All results below come from a machine-learned surrogate that estimates what the named method would give; none is a calculation or measurement. Some random noise has been added.

At the ML-estimated HSE06 level, the pair binding energy (energy of the isolated neutral defects minus that of the neutral pair) for one Bi atom in place of a host Al atom paired with the Bi_N substitutional defect at nearest-neighbour distance in wurtzite AlN is 0.8 eV.
Q: What is the ML-estimated HSE06 sequential binding energy (energy with which the preformed neutral cluster holds one further neutral interstitial) for C at an interstitial site held at a single Al3V defect in silicon? A: about 5.5 eV.
When Sn at a site normally held by Si placed at the Rh2Ge-on-Si(001) interface (remark: an idealized interface) is treated with ML-estimated r2SCAN, the best-site segregation energy is about -0.85 eV.
Turning to Hf on the Ge sublattice and Ba occupying one Ge site on neighbouring sites in SiGe, ordered as zinc blende (the real alloy is random), the ML-estimated HSE06 pair binding energy (neutral charge states, negative if unbound) amounts to 1.1 eV.
Q: What is the ML-estimated r2SCAN interfacial segregation energy (energy at the preferred interface site, taking the semiconductor interior as zero) for one Se atom in place of a host Si atom at the Sr/Si(111) interface (remark: an idealized interface)? A: about -2.8 eV.
For the Sr(001)/ZrC(001) (rock salt structure) interface after the addition of 1.4e15 atoms/cm² of O (remark: not checked against measurements), we find the ML-estimated r2SCAN relaxed interfacial work of separation to be 1.5 J/m2.
For a system consisting of a complex of the Li_Zn substitutional defect and the Ti interstitial at nearest-neighbour separation in ZnS (F-43m), the ML-estimated HSE06 pairing energy (isolated neutral defects minus neutral pair, positive if bound) is 4.1 eV.
At the ML-estimated r2SCAN level, the segregation energy (dopant energy at the best interface site minus that inside the semiconductor) for the Cr3Ge (A15)/SiGe(001) heterointerface hosting Sn at a site normally held by Si (remark: an idealized interface) is -0.6 eV.
What does ML-estimated r2SCAN give for the separation energy per unit area (after relaxation, impurity kept on the side that minimizes the energy) of AgMg(110)/W2B(101) (CuAl2 structure) with an amount of N equivalent to 0.50 ML between film and substrate (remark: not checked against measurements)? 1.98 J/m².
Estimated binding energy (drop in energy from two distant neutral defects to one neutral pair) for interstitial Zr immediately neighbouring Ta occupying one Ce site in fluorite CeO2 (ML-estimated HSE06): about 1.7 eV.
The ML-estimated HSE06 neutral-state binding energy for the Ni_Ga substitutional defect paired with H on the Sb sublattice at nearest-neighbour distance in zinc-blende GaSb is 0.6 eV.
For the pair binding energy of a defect pair in Si (Fd-3m) with W at an interstitial site next to a single Sc atom replacing Si (remark: all defects neutral), ML-estimated HSE06 yields 1.8 eV.
The pair dissociation energy (energy needed to split the neutral pair into isolated neutral defects) obtained with ML-estimated HSE06 for In substituting for Ge directly beside Mn at an interstitial site in Ge is about 1.42 eV.
As for bulk 2H-WSe2 containing substitutional C on the W site and an interstitial W atom as nearest neighbours (remark: all defects neutral), the defect-defect binding energy with ML-estimated HSE06 comes out at 5.9 eV.
